formula & symmetry & system & method & isotopically pure lattice thermal conductivity [W/(m K)] \\
\hline
Cu$_{2}$SiS$_{3}$ & Cmc2$_{1}$ & T/K = 300 & ML-DFT (r2SCAN) & 5.9 \\